Machine-learning estimates for real and hypothetical materials (not calculations).

PbO (space group P4/nmm), Eu on Pb's site; ML-r2SCAN+rVV10 with HSE06 band edges (remark: further charges may be stable); transition level above valence band (+1/0): 1.10 eV
orthorhombic Au2GeSeS2 (space group Cmc21, no. 36), missing S atom (VS); ML-r2SCAN+rVV10 with HSE06 band edges (remark: further charges may be stable); transition level above valence band (+1/0): 0.01 eV
BaAgSb (space group P-62m), La on Ba's site; ML-HSE06 hybrid DFT (remark: further charges may be stable); transition level above valence band (+1/0): 0.23 eV
orthorhombic MgCa2As2 (space group Cmc21, no. 36), Gd replacing Ca (GdCa); ML-r2SCAN+rVV10 with HSE06 band edges (remark: further charges may be stable; 4f levels left out); transition level above valence band (+1/0): 1.86 eV
Pt2SnS6 (space group C2/m), interstitial H; ML-HSE06 hybrid DFT (remark: further charges may be stable); transition level above valence band (+1/0): 1.30 eV
orthorhombic ZrCaO3 (space group Cmcm, no. 63), missing O atom (VO); ML-DD-RSH-CAM (remark: further charges may be stable); transition level above valence band (+1/0): 5.51 eV
CsNaCdS2 (space group I-4m2), Cd vacancy; ML-HSE06 hybrid DFT (remark: further charges may be stable); transition level above valence band (+1/0): 0.69 eV
monoclinic C16H16BrF3O2 (space group P21, no. 4), missing F atom (VF); ML-HSE06 hybrid DFT (remark: further charges may be stable); transition level above valence band (+1/0): 1.01 eV
sperrylite (PtAs2), C replacing As (CAs); ML-HSE06 hybrid DFT (remark: further charges may be stable); transition level above valence band (+1/0): 0.09 eV
WBaO4-II, F replacing O (FO); ML-HSE06 hybrid DFT (remark: further charges may be stable); transition level above valence band (+1/0): 3.95 eV
orthorhombic TaI2Cl2 (space group Immm, no. 71), S replacing Cl (SCl); ML-r2SCAN+rVV10 with HSE06 band edges (remark: further charges may be stable); transition level above valence band (+1/0): 0.47 eV
orthorhombic Nb3TlO8 (space group Cmm2, no. 35), missing Nb atom (VNb); ML-HSE06 hybrid DFT (remark: further charges may be stable); transition level above valence band (+1/0): 0.61 eV
C12H12N4 (space group P21/c), interstitial N; ML-HSE06 hybrid DFT (remark: further charges may be stable); transition level above valence band (+1/0): 0.90 eV
orthorhombic BaCl2 (space group Pnma, no. 62), Sc replacing Ba (ScBa); ML-r2SCAN with HSE06 band edges (remark: further charges may be stable); transition level above valence band (+1/0): 4.30 eV
monoclinic Zn3MgO4 (space group Cm, no. 8), Ni replacing Zn (NiZn); ML-r2SCAN with HSE06 band edges (remark: further charges may be stable); transition level above valence band (+1/0): 1.28 eV